Estimates, from a fitted model

Columns: ML-estimated bandgap [electron-volts]; ML-estimated compression modulus [GPa]; ML-estimated highest phonon frequency [meV]; ML-estimated melting point [K]; ML-estimated formation enthalpy [eV/atom]
Na0.14Cs0.86Ag2PS4: 3.01 38.9 67.6 970 -0.61
In0.6Al0.4GdS3: 2.34 69 53.1 1431 -1.66
Co2Cs8Li2As4S17: 1.90 19.7 58.9 911 -0.93
Cd3Al1.7Ga0.3Te6: 1.90 32.3 38.1 1128 -0.53
Zn0.12Mn2.88O4: 2.21 169 82.4 1752 -2.04
GaSb0.08As0.92: 1.17 72 33.5 1342 -0.39
In3Cs5P4: 1.02 19.0 38.0 946 -0.49
ZrSi2C3: 1.43 187 111 2382 -0.42
Ho3YO6: 5.39 149 76.4 2626 -3.93
SnMgS3: 2.31 59 45.0 1244 -0.98
Tb3GaO4.8S1.2: 3.64 135 79.2 2069 -3.29
CuIn0.9Ga0.1S2: 1.54 68 42.7 1333 -0.63
CdAgPO3: 3.25 75 120 1164 -1.62
TaCu2AgS4: 2.71 35.8 51.7 1242 -0.66
Cs2Ce(AsO4)2: 2.86 37.5 111 1265 -2.30
CaRbBr3: 6.45 17.7 25.6 970 -2.29
SrPNO2: 5.84 79 154 1578 -2.46
CuAl0.41Ga0.59O2: 2.77 190 95.7 1759 -1.91
Li1.2K0.8Ga2GeS6: 3.45 28.1 58.9 1041 -1.02
Sn0.99TeRh0.01: 0.22 38.1 5.37 1050 -0.30
La0.8Gd0.2LuO3: 5.63 156 79.6 2476 -3.86
AgDyOTe (P4/nmm): 1.93 73 52.3 1625 -1.96
Cu2ZnSn0.2Ge0.8S4 (I-4): 1.99 81 47.2 1289 -0.59
Mn0.1Pd1.9CO3H2: 2.47 43.8 359 764 -0.87